Machine-learning estimates for materials that may not exist (not simulated directly):

Compound  Symmetry  System  Method  Surface energy [J/m²]
Ba3MoAs4  Pbca  (021) surface  ML-DFT-r2SCAN  0.48